Estimates for ideal, clean interfaces

At the ML-predicted r²SCAN+rVV10 level, FeB(210) (Pnma)/MgO(100) (Fm-3m) (remark: this method failed a lab check: work of separation) shows a work of separation of 1.1 J/m².
According to ML-predicted r²SCAN+rVV10, AlSb(110) (F-43m)/Ca4P2O(001) (I4/mmm) has a work of separation of 0.6 J/m².
At the ML-predicted r²SCAN+rVV10 level, MgB2(10-11) (P6/mmm)/SnTe(111) (Fm-3m) (remark: this method failed a lab check: work of separation) shows a work of separation of 0.9 J/m².
According to ML-predicted r²SCAN+rVV10, TaP(101) (I41md)/AlSb(100) (F-43m) (remark: this method failed a lab check: work of separation) has a work of separation of 2.2 J/m².
According to ML-predicted r²SCAN+rVV10, Ti5Te4(110) (I4/m)/HfSiO4(110) (I41/amd) (remark: this method failed a lab check: work of separation) has a work of separation of 0.4 J/m².
According to ML-predicted r²SCAN+rVV10, Re(0001) on WO3(−101) (monoclinic tungsten trioxide structure) (remark: this method failed a lab check: a work of adhesion's change between two substrates) has a work of separation of 1 J/m².
At the ML-predicted r²SCAN+rVV10 level, IrO2(100) (P42/mnm)/YN(100) (Fm-3m) (remark: this method failed a lab check: work of separation) shows a work of separation of 1.7 J/m².
According to ML-predicted r²SCAN+rVV10, YOF(01-12) (R-3m)/SiO2(110) (I-42d) has a work of separation of 2.1 J/m².
According to ML-predicted r²SCAN+rVV10, Ti3AlC(100) (Pm-3m)/SnF3(110) (Fm-3m) (remark: this method failed a lab check: work of separation) has a work of separation of 2.2 J/m².
At the ML-predicted r²SCAN+rVV10 level, CoSn2(101) (I4/mcm)/DyH2(110) (Fm-3m) shows a work of separation of 1.4 J/m².
At the ML-predicted r²SCAN+rVV10 level, Cs2PtCl6(100) (Fm-3m)/CaWO4(001) (I41/a) shows a work of separation of 0.2 J/m².
According to ML-predicted r²SCAN+rVV10, SmSF(001) (P4/nmm)/CaO(100) (Fm-3m) has a work of separation of 0.5 J/m².
According to ML-predicted r²SCAN+rVV10, Ti3AlC2(0001) (P63/mmc)/TeO2(100) (P41212) (remark: this method failed a lab check: work of separation) has a work of separation of 6.1 J/m².
At the ML-predicted r²SCAN+rVV10 level, CoSi2(110) (Fm-3m)/Ba3SnO(100) (Pm-3m) shows a work of separation of 2 J/m².
According to ML-predicted r²SCAN+rVV10, FeAl3Si2(110) (Pbcn)/VNi3(101) (I4/mmm) has a work of separation of 4.4 J/m².
At the ML-predicted r²SCAN+rVV10 level, R-3m MoB2(01-12) on Pm-3m Ti3AlN(100) shows a work of separation of 3.9 J/m².
According to ML-predicted r²SCAN+rVV10, Er(0001) (P63/mmc)/AlP(110) (F-43m) (remark: this method failed a lab check: work of separation) has a work of separation of 2.4 J/m².
According to ML-predicted r²SCAN+rVV10, Ti2GaN(0001) (P63/mmc)/Au(100) (Fm-3m) has a work of separation of 4.5 J/m².
According to ML-predicted r²SCAN+rVV10, TaSe3(001) (P21/m)/Mo5Si3(100) (I4/mcm) has a work of separation of 1.8 J/m².
According to ML-predicted r²SCAN+rVV10, P63/mmc Zr3Al3C5(0001) on Pnma NiGe(001) has a work of separation of 2.4 J/m².
At the ML-predicted r²SCAN+rVV10 level, ZnGeAs2(100) (I-42d)/SrMoO4(001) (I41/a) shows a work of separation of 0.7 J/m².
According to ML-predicted r²SCAN+rVV10, ZnSnP2(100) (I-42d)/Sr2ZnN2(001) (I4/mmm) has a work of separation of 0.9 J/m².
At the ML-predicted r²SCAN+rVV10 level, Cd(0001) on TiAl-ended Ti3AlN(111) (antiperovskite structure) (remark: this method has passed no lab check, and failed one on pairs that react) shows a work of separation of 2.2 J/m².
At the ML-predicted r²SCAN+rVV10 level, La(111)/IrO2(110) (remark: this method has passed no lab check, and failed one on pairs that react) shows a work of separation of 5.1 J/m².